Estimates, from a fitted model

# ML-estimated thermal conductivity k [W/(m K)]; ML-estimated mean atomic volume [Å^3]; ML-estimated formation energy [eV atom⁻¹]; ML-estimated melting temperature [K]
B<sub>4</sub>SbAs<sub>3</sub> is 240 14.63 -0.06 1800
AlNdSb<sub>4</sub>Se<sub>3</sub>S<sub>6</sub> is 0.62 24.9 -0.78 1000
Li3HoN2 is 4.8 10.90 -0.99 1500
SmY₅Cu₂Si₂O₁₅ is 2.6 12.70 -3.26 2100
RhAgIBr<sub>3</sub> is 0.51 28.3 -0.48 660
Cu<sub>0.75</sub>Ag<sub>0.2</sub>Ga<sub>0.75</sub>In<sub>0.25</sub>Te<sub>2</sub> is 1.8 28.2 -0.34 1000
P₂AuSm is 12 19.31 -0.88 1500
CdCuS<sub>2</sub> is 4.1 20.7 -0.48 1200